an ML model of a dielectric-dependent hybrid with spin–orbit coupling gives the Sr$_{x}$Pb$_{1-x}$TiO$_{3}$ (x = 0.5)–CaHf$_{x}$Ti$_{1-x}$O$_{3}$ (x = 0.5) heterointerface on a (001) LaGa$_{0.25}$Sc$_{0.75}$O$_{3}$ substrate (remark: this method failed a lab check) a VBO (Sr$_{0.5}$Pb$_{0.5}$TiO$_{3}$ relative to CaHf$_{0.5}$Ti$_{0.5}$O$_{3}$) of 1.23 eV.
an ML model of a dielectric-dependent hybrid with spin–orbit coupling predicts that KTa0.5Nb0.5O3/NaSbO3 on Sr0.5Ca0.5SnO3(001) (remark: this method failed a lab check) has a VBO (KTa$_{0.5}$Nb$_{0.5}$O$_{3}$ relative to NaSbO$_{3}$) of 0.54 eV.
an ML model of a dielectric-dependent hybrid with spin–orbit coupling gives the Ba$_{x}$Pb$_{1-x}$TiO$_{3}$ (x = 0.5)–LaGaO$_{3}$ heterointerface on a (001) KTa$_{0.5}$Nb$_{0.5}$O$_{3}$ substrate (remark: this method failed a lab check) a VBO (Ba$_{0.5}$Pb$_{0.5}$TiO$_{3}$ relative to LaGaO$_{3}$) of 0.89 eV.
an ML model of a dielectric-dependent hybrid with spin–orbit coupling gives β-In0.25Ga1.75O3/β-Al1.5Ga0.5O3 on β-Al1.25In0.25Ga0.5O3(−201) (remark: this method failed a lab check) a VBO (β-In$_{0.25}$Ga$_{1.75}$O$_{3}$ relative to β-Al$_{1.5}$Ga$_{0.5}$O$_{3}$) of 0.56 eV.
an ML model of a dielectric-dependent hybrid with spin–orbit coupling predicts that the β-Al$_{x}$In$_{1-x}$GaO$_{3}$ (x = 0.75)–β-Al$_{0.5}$In$_{0.25}$Ga$_{1.25}$O$_{3}$ heterointerface on a (010) β-AlIn$_{0.25}$Ga$_{0.75}$O$_{3}$ substrate (remark: this method failed a lab check) has a VBO (β-Al$_{0.75}$In$_{0.25}$GaO$_{3}$ relative to β-Al$_{0.5}$In$_{0.25}$Ga$_{1.25}$O$_{3}$) of -0.08 eV.
an ML model of a dielectric-dependent hybrid with spin–orbit coupling predicts that the β-Al$_{1.25}$In$_{0.5}$Ga$_{0.25}$O$_{3}$–β-Al$_{0.5}$In$_{0.25}$Ga$_{1.25}$O$_{3}$ heterointerface on a (001) β-Al$_{0.75}$In$_{0.5}$Ga$_{0.75}$O$_{3}$ substrate (remark: this method failed a lab check) has a VBO (β-Al$_{1.25}$In$_{0.5}$Ga$_{0.25}$O$_{3}$ relative to β-Al$_{0.5}$In$_{0.25}$Ga$_{1.25}$O$_{3}$) of -0.26 eV.
an ML model of a dielectric-dependent hybrid with spin–orbit coupling predicts that LaLuO3/Ba0.5Sr0.5HfO3 on SrHfO3(001) (remark: this method failed a lab check) has a VBO (LaLuO$_{3}$ relative to Ba$_{0.5}$Sr$_{0.5}$HfO$_{3}$) of 0.82 eV.
an ML model of a dielectric-dependent hybrid with spin–orbit coupling predicts that the SrHfO$_{3}$–K$_{0.5}$Na$_{0.5}$Ta$_{0.5}$Nb$_{0.5}$O$_{3}$ heterointerface on a (001) KNbO$_{3}$ substrate (remark: this method failed a lab check) has a VBO (SrHfO$_{3}$ relative to K$_{0.5}$Na$_{0.5}$Ta$_{0.5}$Nb$_{0.5}$O$_{3}$) of -0.35 eV.
an ML model of a dielectric-dependent hybrid with spin–orbit coupling predicts that the SrSn$_{x}$Ti$_{1-x}$O$_{3}$ (x = 0.75)–Sr$_{x}$Pb$_{1-x}$ZrO$_{3}$ (x = 0.5) heterointerface on a (001) SrSnO$_{3}$ substrate (remark: this method failed a lab check) has a VBO (SrSn$_{0.75}$Ti$_{0.25}$O$_{3}$ relative to Sr$_{0.5}$Pb$_{0.5}$ZrO$_{3}$) of -1.23 eV.
an ML model of a dielectric-dependent hybrid with spin–orbit coupling predicts that the Na$_{x}$Ag$_{1-x}$TaO$_{3}$ (x = 0.5)–LaScO$_{3}$ heterointerface on a (001) LSAT substrate (remark: this method failed a lab check) has a VBO (Na$_{0.5}$Ag$_{0.5}$TaO$_{3}$ relative to LaScO$_{3}$) of 0.52 eV.
an ML model of a dielectric-dependent hybrid with spin–orbit coupling gives the β-AlIn$_{x}$Ga$_{1-x}$O$_{3}$ (x = 0.5)–β-(Al$_{x}$Ga$_{1-x}$)$_{2}$O$_{3}$ (x = 0.75) heterointerface on a ($\bar{2}$01) β-AlGaO$_{3}$ substrate (remark: this method failed a lab check) a VBO (β-AlIn$_{0.5}$Ga$_{0.5}$O$_{3}$ relative to β-Al$_{1.5}$Ga$_{0.5}$O$_{3}$) of 0.73 eV.
an ML model of a dielectric-dependent hybrid with spin–orbit coupling gives the LaGa$_{x}$Sc$_{1-x}$O$_{3}$ (x = 0.75)–Sr$_{0.5}$Pb$_{0.5}$Sn$_{0.75}$Ti$_{0.25}$O$_{3}$ heterointerface on a (001) Sr$_{0.5}$Pb$_{0.5}$Sn$_{0.75}$Ti$_{0.25}$O$_{3}$ substrate (remark: this method failed a lab check) a VBO (LaGa$_{0.75}$Sc$_{0.25}$O$_{3}$ relative to Sr$_{0.5}$Pb$_{0.5}$Sn$_{0.75}$Ti$_{0.25}$O$_{3}$) of -0.61 eV.
an ML model of a dielectric-dependent hybrid with spin–orbit coupling predicts that the Ca$_{x}$Pb$_{1-x}$GeO$_{3}$ (x = 0.5)–AgTaO$_{3}$ heterointerface on a (001) KTaO$_{3}$ substrate (remark: this method failed a lab check) has a VBO (Ca$_{0.5}$Pb$_{0.5}$GeO$_{3}$ relative to AgTaO$_{3}$) of 0.38 eV.
an ML model of a dielectric-dependent hybrid with spin–orbit coupling gives the LaAl$_{x}$Y$_{1-x}$O$_{3}$ (x = 0.25)–LaScO$_{3}$ heterointerface on a (001) SrTiO$_{3}$ substrate (remark: this method failed a lab check) a VBO (LaAl$_{0.25}$Y$_{0.75}$O$_{3}$ relative to LaScO$_{3}$) of -0.03 eV.
an ML model of a dielectric-dependent hybrid with spin–orbit coupling gives the CaZr$_{x}$Sn$_{1-x}$O$_{3}$ (x = 0.5)–Y$_{x}$Bi$_{1-x}$ScO$_{3}$ (x = 0.5) heterointerface on a (001) NdScO$_{3}$ substrate (remark: this method failed a lab check) a VBO (CaZr$_{0.5}$Sn$_{0.5}$O$_{3}$ relative to Y$_{0.5}$Bi$_{0.5}$ScO$_{3}$) of -1.59 eV.
an ML model of a dielectric-dependent hybrid with spin–orbit coupling predicts that the K$_{x}$Na$_{1-x}$SbO$_{3}$ (x = 0.5)–PbTiO$_{3}$ heterointerface on a (001) Ba$_{0.5}$Pb$_{0.5}$Zr$_{0.5}$Sn$_{0.5}$O$_{3}$ substrate (remark: this method failed a lab check) has a VBO (K$_{0.5}$Na$_{0.5}$SbO$_{3}$ relative to PbTiO$_{3}$) of -1.23 eV.
an ML model of a dielectric-dependent hybrid with spin–orbit coupling predicts that the β-Sc$_{2}$O$_{3}$–β-Al$_{1.25}$In$_{0.25}$Ga$_{0.5}$O$_{3}$ heterointerface on a (010) β-Al$_{0.5}$In$_{0.25}$Ga$_{1.25}$O$_{3}$ substrate (remark: this method failed a lab check) has a VBO (β-Sc$_{2}$O$_{3}$ relative to β-Al$_{1.25}$In$_{0.25}$Ga$_{0.5}$O$_{3}$) of 0.27 eV.
an ML model of a dielectric-dependent hybrid with spin–orbit coupling predicts that the BaSnO$_{3}$–YLuO$_{3}$ heterointerface on a (001) LaSc$_{0.75}$In$_{0.25}$O$_{3}$ substrate (remark: this method failed a lab check) has a VBO (BaSnO$_{3}$ relative to YLuO$_{3}$) of -1.08 eV.
an ML model of a dielectric-dependent hybrid with spin–orbit coupling predicts that NaNbO3/CaHfO3 on SrTiO3(001) (remark: this method failed a lab check) has a VBO (NaNbO$_{3}$ relative to CaHfO$_{3}$) of 0.22 eV.
an ML model of a dielectric-dependent hybrid with spin–orbit coupling predicts that Ba0.5Pb0.5HfO3/YInO3 on PrScO3(001) (remark: this method failed a lab check) has a VBO (Ba$_{0.5}$Pb$_{0.5}$HfO$_{3}$ relative to YInO$_{3}$) of 0.30 eV.
an ML model of a dielectric-dependent hybrid with spin–orbit coupling predicts that K0.5Na0.5NbO3/BiInO3 on SrTiO3(001) (remark: this method failed a lab check) has a VBO (K$_{0.5}$Na$_{0.5}$NbO$_{3}$ relative to BiInO$_{3}$) of -0.87 eV.
an ML model of a dielectric-dependent hybrid with spin–orbit coupling predicts that the Na$_{x}$Ag$_{1-x}$NbO$_{3}$ (x = 0.5)–K$_{0.5}$Na$_{0.5}$Ta$_{0.75}$Nb$_{0.25}$O$_{3}$ heterointerface on a (001) PrScO$_{3}$ substrate (remark: this method failed a lab check) has a VBO (Na$_{0.5}$Ag$_{0.5}$NbO$_{3}$ relative to K$_{0.5}$Na$_{0.5}$Ta$_{0.75}$Nb$_{0.25}$O$_{3}$) of 0.57 eV.
an ML model of a dielectric-dependent hybrid with spin–orbit coupling predicts that Ba0.5Ca0.5Hf0.25Ti0.75O3/SrZr0.25Ti0.75O3 on BaSnO3(001) (remark: this method failed a lab check) has a VBO (Ba$_{0.5}$Ca$_{0.5}$Hf$_{0.25}$Ti$_{0.75}$O$_{3}$ relative to SrZr$_{0.25}$Ti$_{0.75}$O$_{3}$) of -0.01 eV.
an ML model of a dielectric-dependent hybrid with spin–orbit coupling gives Ba0.5Pb0.5HfO3/SrHfO3 on SrTiO3(001) (remark: this method failed a lab check) a VBO (Ba$_{0.5}$Pb$_{0.5}$HfO$_{3}$ relative to SrHfO$_{3}$) of 1.00 eV.